Estimated by a model fitted to DFT

Compound	Space group	Case	Method	Remark	Result
HfO2	Pca21	1NN complex of C at a site normally held by O with an interstitial Be atom	ML-estimated HSE06	-	energy released by the reaction C_O(-2) + Be_i(+2) → C_O–Be_i(0) 2.18 eV
monoclinic ZrO2	P21/c	Fe_Zr-H_i pair	surrogate HSE06	shallow levels aren't counted	+2/+1 level, VBM-referenced 0.56 eV
4H-SiC	-	one Mn atom in an interstitial position immediately neighbouring Li occupying one C site	surrogate HSE06	shallow levels aren't counted	0/-1 transition level relative to the CBM (downward) 1.04 eV
Si	-	vanadium interstitial adjacent to the potassium interstitial	ML-predicted HSE06	-	binding energy of the complex (Kᵢ⁺ + vanadiumᵢ⁰ + e⁻ -> (Kᵢ-vanadiumᵢ)⁰, positive if bound) 0.5 eV
Al2O3	C2/m	Mo migration by the interstitial mechanism, θ-phase, charge +4	surrogate r2SCAN	-	migration energy 1.67 eV